Machine-learning estimates, not calculations

Within ML-r²SCAN+rVV10, TlBiS$_{2}$(0001) [R$\bar{3}$m] deposited on KTbS$_{2}$(0001) [R$\bar{3}$m] is found to have a work of separation of 0.79 J/m².
Lu(0001) [P6$_{3}$/mmc] deposited on KNbO$_{3}$(100) [Amm2] was studied in ML-r²SCAN+rVV10 (remark: this method failed a lab check: work of separation), where its work of separation equals 1 J/m².
GeTe(100) [Fm$\bar{3}$m] deposited on VFeSb(110) [F$\bar{4}$3m] was studied in ML-r²SCAN+rVV10, where its work of separation equals 1.73 J/m².
InSe(0001) [P6$_{3}$/mmc] deposited on CaF$_{2}$(111) [Fm$\bar{3}$m] was studied in ML-r²SCAN+rVV10, where its work of separation equals 0.29 J/m².
Within ML-r²SCAN+rVV10, Fm-3m Au(111) on P-3m1 Ta2C(01-11) is found to have a work of separation of 3.04 J/m².
CoSn$_{2}$(101) [I4/mcm] deposited on CuGaS$_{2}$(110) [I$\bar{4}$2d] was studied in ML-r²SCAN+rVV10 (remark: this method failed a lab check: work of separation), where its work of separation equals 0.93 J/m².
Within ML-r²SCAN+rVV10, P6/mmm ZrB2(11-20) on Pnma IrGe(011) is found to have a work of separation of 4.3 J/m².
I4/m Ti4O5(100) on I41/amd YSi2(103) was studied in ML-r²SCAN+rVV10, where its work of separation equals 1.9 J/m².
Within ML-r²SCAN+rVV10, RhTe(10$\bar{1}$0) [P6$_{3}$/mmc] deposited on RbCaF$_{3}$(100) [Pm$\bar{3}$m] (remark: this method failed a lab check: work of separation) is found to have a work of separation of 0.2 J/m².
ZrPtGe(100) [Pnma] deposited on Ti(10$\bar{1}$1) [P6$_{3}$/mmc] was studied in ML-r²SCAN+rVV10, where its work of separation equals 4.08 J/m².
Pm-3m VRh3(100) on Pnma SrH2(100) was studied in ML-r²SCAN+rVV10 (remark: this method failed a lab check: work of separation), where its work of separation equals 2.16 J/m².
Within ML-r²SCAN+rVV10, Co$_{2}$FeSi(110) [Fm$\bar{3}$m] deposited on InPO$_{4}$(112) [Cmcm] (remark: this method failed a lab check: work of separation) is found to have a work of separation of 1.35 J/m².